Estimates, from a fitted model

# ML-estimated elastic constant C12 [GPa]; ML-estimated compression modulus [GPa]
Hf0.8O1.909Y0.2: 110 180
PrB2: 52 140
F2: 3.6 4.0
SrLiF3: 42 79
Ge2Tm2Nb2Ho2O15: 90 170
ScGaF6: 6.5 18
Ag2F6Ti: 42 43
Li2GeCl2O8: 22 32
CsLiSc4MoO10: 90 110
Mn2N (dimanganese nitride): 68 140
K3TiF7: 19 29
hexagonal GeC (germanium carbide) (P6_3mc, #186): 100 200
Ag0.9Na0.1Br: 28 32
FeMnPd: 110 130
Sr3Zr2Pd6: 60 77
Mn2.43Fe0.47Ca0.12Al1.881Yb0.099Si3O12: 110 180